Estimates, from a fitted model

Each compound, then its ML-estimated formation energy [eV/at.]
Mo3Sb, -0.05
Zn2TeSO7, -1.59
BaYb2O4, -3.55
HoIO, -3.01
Sm0.2Fe0.8CoO2.982 [Pnma, #62], -1.73
GeCl2, -0.91
TmGe2Hf, -0.86
LaNaLi2Cl6, -2.37
Au2Sb, -0.02
Zr2N, -1.41
InSeCl7, -0.77
cesium selenide, -1.32
Ni2SnO4, -1.56
Sr2Sb7, -0.51
Cs2F6LuNa, -3.61
Zr5Si4, -1.00
HfAl1.05Mg1.95, -0.19
HTcO4, -1.28
In2Te2Se, -0.49
Y3Pt2, -1.04
Sm7Ir3, -0.62
Bi2Ru, 0.08
BaNaN3O9, -1.06
NbAl0.96Cu1.04, -0.32
Zr2Li7, 0.05
Ti2FePd, -0.41
Ru2Se3, -0.43
NaO7SbZn4, -1.80
Al4.222C0.95N0.05, -0.08
PtBe, -0.71
Ru4Pb, 0.26
Ba3Y2Ge3O8, -2.74